Estimated by a model fitted to DFT

Calculations on La(111) on Al-ended LiAlO2(101) (γ-LiAlO2 structure) with estimated r2SCAN+rVV10 (remark: this method failed a lab check: a work of adhesion's change between two substrates) yield an interface separation energy of 2.17 J m⁻². With estimated r2SCAN+rVV10, we obtain for FeAl<sub>3</sub>Si<sub>2</sub>(001) [Pbcn]/TiSe<sub>2</sub>(0001) [P-3m1] a work of separation per unit area of 1.26 J m⁻².